# Neural-network predictions for possibly hypothetical materials

We ran ML-r2SCAN on ONbGa₆ [#123] and found that its predicted energy band gap is 0.00 eV. When amorphous Si₂₂.₈Al₁₁.₄Sr₈O₃₂.₄N₂₅.₅ is calculated with ML-r2SCAN+rVV10 (remark: a learned potential made the glass), the E-modulus is 124 GPa. When a (12-31)-oriented surface of Pt₁₃Ir₂ [#174] is calculated with ML-r2SCAN, the work function φ is 5.69 eV. We ran ML-r2SCAN+rVV10 on ZrS₅ [#1] and found that its G is 14.0 GPa. When R32 Ni3S2(10-11) on F-43m GaAs(100) is calculated with ML-r2SCAN+rVV10 (remark: this method failed a lab check), the separation work is 1.20 J/m^2. When the a-Hf₀.₉Sr₀.₁O₁.₉/GaN interface is calculated with ML-r2SCAN with hybrid band edges (remark: a learned potential made the glass; this method failed a lab check), the conduction band offset (insulator relative to the semiconductor) is 1.97 eV. We ran ML-r2SCAN on the Y–AlGaN₂(000-1) interface and found that its interfacial energy is -2.04 J/m^2. We ran ML-r2SCAN on a single Ag ↔ Cu site swap in AgCuLi₂O₄ [#187] (charge: 0) and found that its site-exchange energy for two neighboring atoms is 0.60 eV. When a Hf(10-10) contact to 1L-SnS is calculated with ML-r2SCAN+rVV10, the work per unit area to rigidly separate the interface is 4.67 J/m^2. We ran an ML model of a dielectric-dependent hybrid + spin-orbit coupling on β-Al1.5In0.5O3/β-Al1.5Ga0.5O3 on β-Al0.5Ga1.5O3(010) (remark: this method failed a lab check) and found that its conduction band discontinuity ΔEc (positive if higher in the second layer) is 0.75 eV. When ScNiIrSi₂ [#119] is calculated with ML-r2SCAN, the G is 83 GPa. We ran ML-r2SCAN on Sr₁₀CeZr₇SiO₂₈ [#146] (remark: without LO-TO splitting) and found that its top zone-centre optical mode is 829 cm^-1. When monolayer MoSi2N4 on HfN(100) is calculated with ML-r2SCAN+rVV10, the work per unit area to rigidly separate the interface is 0.83 J/m^2. We ran ML-HSE06 on C₁₇H₁₂O₅ [#130] (remark: without LO-TO splitting) and found that its top zone-centre optical mode is 3249 cm^-1. When K₃Ba₃GaP₄ [#186] is calculated with ML-r2SCAN+rVV10, the electron effective mass m* is 0.42 m_e. When the Fe₃Pt–4H-SiC(0001) interface is calculated with ML-r2SCAN with HSE06 band edges (remark: this method failed a lab check), the Schottky barrier height for electrons is 1.53 eV. When TiAl₂Pd₄I₄ [#146] is calculated with ML-r2SCAN+U+rVV10 (remark: without LO-TO splitting), the top zone-centre optical mode is 372 cm^-1. When a (31-1)-oriented surface of KAlTe₂ [#15] is calculated with ML-r2SCAN, the ionization energy is 4.97 eV. We ran ML-r2SCAN on UScNi₆ [#166] and found that its B0 is 167 GPa. When a (10-11)-oriented surface of yttrium oxide [#164] (from the bulk band edges) is calculated with ML-HSE06, the ionization energy is 6.79 eV. We ran ML-r2SCAN on the dilute limit of Ir doping in tin [#141] and found that its impurity solution energy relative to its pure element is 0.24 eV. When a-ZrO₂ with a crystalline VAlC₂ overlayer, with 7 interfacial O atoms per nm² is calculated with ML-r2SCAN (remark: a learned potential made the glass; this method failed a lab check), the effective workfunction Φ_eff is 4.04 eV. When amorphous Al88Ti7Sc5 oxide is calculated with an ML model of a learned potential, the density is 3.05 g/cm3. We ran an ML model of the study of a defect (r2SCAN, against HSE06's band edges, with one trapped carrier's self-interaction removed) on phosphorus substituting for selenium in ZnBeSe₂ [#122] (remark: further charges may be stable) and found that its ΔHf of the defect at EF = E_VBM + Eg/2 in its most favorable growth limit is 0.20 eV. When the dilute limit of Al doping in bcc tantalum is calculated with ML-r2SCAN, the impurity solution energy relative to its pure element is -0.41 eV. We ran ML-r2SCAN on BeSr on amorphous HfSiO4 (remark: a learned potential made the glass) and found that its unrelaxed Wad is 2.49 J/m^2. When amorphous As38S34Se28 is calculated with ML-r2SCAN+rVV10 (remark: a learned potential made the glass), the density is 3.68 g/cm3. When the Ruddlesden-Popper Ba₂ZrS₄(001)/trigonal HfSe₂(0001) heterojunction is calculated with ML-r2SCAN+rVV10 with HSE06 band edges, the valence band discontinuity ΔEv (positive if higher in the film) is 0.29 eV. When the a-Ge₀.₉Sc₀.₁O₁.₄₂N₀.₃₅/GaN interface is calculated with ML-r2SCAN with hybrid band edges (remark: a learned potential made the glass; this method failed a lab check), the conduction band offset (insulator relative to the semiconductor) is 0.85 eV. We ran ML-HSE06 on MgCrO4 [P3121] and found that its high-frequency relative permittivity is 2.64. When monolayer BiOCl on Al(100) is calculated with ML-r2SCAN+rVV10, the work per unit area to rigidly separate the interface is 0.23 J/m^2. We ran ML-r2SCAN on a learned potential's paths on migration of the carbon vacancy in Sc₇Nb₈Cr₂C₁₂ [#12] (path: the easiest) and found that its migration energy is 3.13 eV.